Estimated by a model fitted to DFT

{"formula": "Pnnm CuSe2(101) on Fd-3m Ge(100)", "xc": "surrogate r2SCAN+rVV10", "remark": "this method failed a lab check: work of separation", "work of separation per unit area [J/m2]": 1.2}
{"formula": "Pm-3m Ti3AlC(100) on a Fm-3m Pt(111) substrate", "xc": "surrogate r2SCAN+rVV10", "work of separation per unit area [J/m2]": 5.1}
{"formula": "I4_1/a SrMoO4(001) on a Fm-3m LiBr(100) substrate", "xc": "surrogate r2SCAN+rVV10", "work of separation per unit area [J/m2]": 0.7}
{"formula": "P2_1/m Nb2Se3(10-1) on a Fm-3m Co(100) substrate", "xc": "surrogate r2SCAN+rVV10", "work of separation per unit area [J/m2]": 1.7}
{"formula": "P4/mmm Ba2Nb5O9(001) on Fm-3m LaP(100)", "xc": "surrogate r2SCAN+rVV10", "remark": "this method failed a lab check: work of separation", "work of separation per unit area [J/m2]": 2.1}
{"formula": "Fm-3m SnTe(110) on P3121 BiPO4(10-10)", "xc": "surrogate r2SCAN+rVV10", "work of separation per unit area [J/m2]": 0.4}
{"formula": "Fd-3m ZrW2(111) on P63/mmc Ti(0001)", "xc": "surrogate r2SCAN+rVV10", "work of separation per unit area [J/m2]": 5.7}
{"formula": "P4/nmm LaOCl(001) on R3m Sb2TeSe2(0001)", "xc": "surrogate r2SCAN+rVV10", "work of separation per unit area [J/m2]": 0.2}
{"formula": "I4_1/amd MoB(001) on an I-42m V3S(100) substrate", "xc": "surrogate r2SCAN+rVV10", "work of separation per unit area [J/m2]": 3.8}
{"formula": "Pnnm RuP2(101) on a Pbca PdSe2(001) substrate", "xc": "surrogate r2SCAN+rVV10", "work of separation per unit area [J/m2]": 1.2}
{"formula": "Pnma IrSi(101) on an I-42m Cu2ZnGeSe4(101) substrate", "xc": "surrogate r2SCAN+rVV10", "remark": "this method failed a lab check: work of separation", "work of separation per unit area [J/m2]": 1.4}
{"formula": "Im-3m Nb(100) on a Fm-3m Cu(100) substrate", "xc": "surrogate r2SCAN+rVV10", "work of separation per unit area [J/m2]": 3.3}
{"formula": "Cmcm CaAg(010) on a Pbcm TlF(100) substrate", "xc": "surrogate r2SCAN+rVV10", "remark": "this method failed a lab check: work of separation", "work of separation per unit area [J/m2]": 0.6}
{"formula": "P6_3/mmc MoTe2(0001) on a Pm-3m BaZrO3(100) substrate", "xc": "surrogate r2SCAN+rVV10", "work of separation per unit area [J/m2]": 0.5}
{"formula": "Pm-3m LaZn(100) on an I4/mmm Ba2ZrO4(001) substrate", "xc": "surrogate r2SCAN+rVV10", "remark": "this method failed a lab check: work of separation", "work of separation per unit area [J/m2]": 1.2}
{"formula": "Pm-3m LaZn(110) on an Immm K2PtS2(001) substrate", "xc": "surrogate r2SCAN+rVV10", "remark": "this method failed a lab check: work of separation", "work of separation per unit area [J/m2]": 0.6}
{"formula": "P6/mmm ScB2(0001) on a P6_3mc ZnS(0001)A substrate", "xc": "surrogate r2SCAN+rVV10", "remark": "this method failed a lab check: work of separation", "work of separation per unit area [J/m2]": 2}
{"formula": "Pm-3m MgAg(111) on a Pnma BaCl2(001) substrate", "xc": "surrogate r2SCAN+rVV10", "remark": "this method failed a lab check: work of separation", "work of separation per unit area [J/m2]": 0.7}
{"formula": "P2_1/c MoO2(10-1) on a Pm-3m Pd3Sn(111) substrate", "xc": "surrogate r2SCAN+rVV10", "work of separation per unit area [J/m2]": 1.2}
{"formula": "P6_3/mmc Co(10-11) on a C2/m Ni3Sn4(20-1) substrate", "xc": "surrogate r2SCAN+rVV10", "work of separation per unit area [J/m2]": 2.9}
{"formula": "Im-3m Na(100) on a P-6m2 TaN(11-20) substrate", "xc": "surrogate r2SCAN+rVV10", "work of separation per unit area [J/m2]": 1.4}
{"formula": "I4/mmm In(110) on a P6_3/mmc MoS2(0001) substrate", "xc": "surrogate r2SCAN+rVV10", "remark": "this method failed a lab check: work of separation", "work of separation per unit area [J/m2]": 0.4}
{"formula": "I4/mcm Ta2B(001) on a Fm-3m RbI(100) substrate", "xc": "surrogate r2SCAN+rVV10", "remark": "this method failed a lab check: work of separation", "work of separation per unit area [J/m2]": 0.4}
{"formula": "P63/mmc Hf3Al3C5(0001) on Im-3m Li(111)", "xc": "surrogate r2SCAN+rVV10", "work of separation per unit area [J/m2]": 1.7}